Estimated by a model fitted to DFT

Calculations on a film of PdHg (101) on HoTe (100) with ML-estimated r2SCAN+rVV10 yield a work of interfacial separation of 1.67 J m⁻².

Calculations on a film of hexagonal Co (10-10) on InN (10-10) with ML-estimated r2SCAN+rVV10 (remark: this method failed a lab check: work of separation) yield a work of interfacial separation of 2.29 J m⁻².

Calculations on a film of YN (100) on KCuO2 (010) with ML-estimated r2SCAN+rVV10 yield a work of interfacial separation of 0.57 J m⁻².

Calculations on a film of ScTe (10-13) on SrF2 (111) with ML-estimated r2SCAN+rVV10 (remark: this method failed a lab check: work of separation) yield a work of interfacial separation of 0.79 J m⁻².

With ML-estimated r2SCAN+rVV10, we obtain for a film of Mo (111) on hexagonal C (0001) a work of interfacial separation of 0.98 J m⁻².

Calculations on a film of Mo3Ga (111) on Ru (0001) with ML-estimated r2SCAN+rVV10 yield a work of interfacial separation of 5.18 J m⁻².

With ML-estimated r2SCAN+rVV10, we obtain for a film of ZrS (001) on NiAl (110) a work of interfacial separation of 0.97 J m⁻².

With ML-estimated r2SCAN+rVV10, we obtain for Pm-3m TbMg(110) on Pnma GdGaO3(100) (remark: this method failed a lab check: work of separation) a work of interfacial separation of 1.94 J m⁻².

With ML-estimated r2SCAN+rVV10, we obtain for Pnnm FeAs2(010) on C2/c BiO2(100) a work of interfacial separation of 1.5 J m⁻².

Calculations on Cu (001) bonded to LaInO3 (010) with ML-estimated r2SCAN+rVV10 (remark: this method failed a lab check: a work of adhesion's change between two substrates) yield a work of separation (WoS) of 2.13 J m⁻².

With ML-estimated r2SCAN+rVV10, we obtain for a film of Nb4AlC3 (0001) on V5Si3 (101) a work of interfacial separation of 4.5 J m⁻².

With ML-estimated r2SCAN+rVV10, we obtain for a film of δ-NbN (100) on Zr5Te4 (100) a work of interfacial separation of 0.69 J m⁻².

With ML-estimated r2SCAN+rVV10, we obtain for a film of YB2 (11-20) on MnAl (201) a work of interfacial separation of 2.99 J m⁻².

With ML-estimated r2SCAN+rVV10, we obtain for a film of RhTe (10-10) on Fe (100) a work of interfacial separation of 2.04 J m⁻².

With ML-estimated r2SCAN+rVV10, we obtain for P213 PtAl(111) on R-3m Bi(0001) a work of interfacial separation of 1.56 J m⁻².

With ML-estimated r2SCAN+rVV10, we obtain for a film of In (110) on WC (10-11) a work of interfacial separation of 2.46 J m⁻².

With ML-estimated r2SCAN+rVV10, we obtain for a film of hexagonal NbN (10-10) on FePt (001) a work of interfacial separation of 3.46 J m⁻².

Calculations on P4/mmm CuAu(001) on Fm-3m TiN(100) with ML-estimated r2SCAN+rVV10 yield a work of interfacial separation of 2.69 J m⁻².

Calculations on a film of NdS2 (010) on Pb2OClF (010) with ML-estimated r2SCAN+rVV10 yield a work of interfacial separation of 0.71 J m⁻².

With ML-estimated r2SCAN+rVV10, we obtain for a film of Hf5Te4 (100) on Nb (110) a work of interfacial separation of 1.75 J m⁻².

With ML-estimated r2SCAN+rVV10, we obtain for Pnma Pt3Ge2(101) on Pnma Cd2GeAs4(001) (remark: this method failed a lab check: work of separation) a work of interfacial separation of 1.23 J m⁻².

With ML-estimated r2SCAN+rVV10, we obtain for a film of WC (10-11) on YMg (110) a work of interfacial separation of 3.15 J m⁻².

With ML-estimated r2SCAN+rVV10, we obtain for Cmcm TaB(001) on P63/mmc V2AlC(10-10) a work of interfacial separation of 2.89 J m⁻².

With ML-estimated r2SCAN+rVV10, we obtain for a film of LaGa2 (0001) on PdHg (110) a work of interfacial separation of 2.36 J m⁻².